Surrogate-model predictions for known or invented materials:

With ML-r²SCAN, we obtain for the (101) face of Ta4In9Pd7 in Pm, no. 6 a surface energy per unit area of 1.18 J/m^2.
With ML-r2SCAN+rVV10, we obtain for I4/mmm Rb2HgO2(001) on P63/mmc GaP(0001) (remark: this method failed a lab check) an interfacial work of separation of 0.28 J/m^2.
With ML-r²SCAN, we obtain for ThAg2In in P4/mmm, no. 123 (remark: without LO-TO splitting) a top zone-centre optical mode of 139 cm^-1.
With ML-r2SCAN+U, we obtain for Mo3O5Mg in P2/m, no. 10 a CBM effective mass of 2.49 m₀.
Calculations on amorphous W65Mo35 oxide with ML-r2SCAN+rVV10 (remark: a learned potential made the glass) yield a mass density of 5.11 g cm⁻³.
Calculations on Ag(001) on Li2O(110) (antifluorite structure) with ML-r2SCAN+rVV10 with HSE06 band edges yield a barrier height Φ_Bn of 3.79 eV.
With ML-r2SCAN+rVV10, we obtain for Hf2GeO6 in Pbcn, no. 60 an E_form of -3.17 eV/atom.
Calculations on MnV on amorphous Al2O3 with ML-r²SCAN (remark: a learned potential made the glass) yield an unrelaxed W_sep of 2.67 J/m^2.
With ML-r²SCAN, we obtain for AuSn/diamond(100) an interfacial energy γ of 4.38 J/m^2.
Calculations on the (0001) face of Ti9Sn4C6 in P-3m1, no. 164 with ML-r²SCAN yield an E_vac − E_F of 5.05 eV.
Calculations on Pb16ZnTi15O48 in R3, no. 146 with ML-HSE06 yield an estimated bandgap energy of 2.61 eV.
Calculations on the (010) face of YSc3(BO3)4 in P-1, no. 2 with ML-r2SCAN+rVV10 yield a surface energy per unit area of 1.16 J/m^2.
With ML-r²SCAN, we obtain for Mn4Fe5 in P-3m1, no. 164 a bulk modulus B of 114 GPa.
With ML-r²SCAN, we obtain for YRh4Fe6 in P-6m2 a modulus of elasticity in shear of 54 GPa.
With ML-r2SCAN+rVV10, we obtain for MoTe2 monolayer contacted by IrO2(110) an unrelaxed work of adhesion of 0.55 J/m^2.
Calculations on a neutral missing Ni atom in Ni2RhZn3 in Cmmm, no. 65 (under nickel-rich conditions) with ML-r²SCAN yield an E_form of 1.05 eV.
With ML-HSEsol, we obtain for Pb2HgO2N2 in C2/m (remark: without LO-TO splitting) a top zone-centre optical mode of 1321 cm^-1.
With ML-r²SCAN, we obtain for K2Cu2TeS4 in C2/m, no. 12 an estimated bandgap energy of 0.24 eV.
Calculations on the (110) face of CrMoO6 in I-42d, no. 122 with ML-r2SCAN+U+rVV10 yield a valence band maximum below the vacuum level of 8.69 eV.
With an ML model of the study of adsorption in HSE06 (starting from r2SCAN's structures), we obtain for the (121) face of Ta2NiGe2 in Immm, no. 71 a HSE06 ΔE_ads(O) of -1.49 eV.
Calculations on Ge incorporated on the As sublattice in CaCuAs in P63/mmc, no. 194 with ML-r2SCAN with HSE06 band edges (remark: further charges may be stable) yield a (−/0) charge transition level above the VBM of 0.00 eV.
With an ML model of the study of a defect (r2SCAN, against HSE06's band edges), we obtain for interstitial Cd in Cu2MoO4 in Fddd (remark: further charges may be stable) a formation energy of the defect with the Fermi level at mid-gap, under growth conditions that favour it of 2.90 eV.
Calculations on C2K3N3OS in P-1, no. 2 with ML-r2SCAN+rVV10 yield a hole effective mass of 9.9 m₀.
With ML-HSE06 + spin-orbit coupling, we obtain for the interface of GaAs with In0.0625Al0.9375P0.625N0.375 grown on GaAs(110) (remark: this method failed a lab check) a conduction-band offset (In0.0625Al0.9375P0.625N0.375 minus GaAs) of -0.04 eV.